Predictions of a model fitted to DFT for materials that may not exist

At the ML-r2SCAN+rVV10 level, KSnW$_{6}$Si$_{14}$C$_{28}$ (space group P$\bar{6}$, No. 174) shows an estimated band gap of 0.00 eV.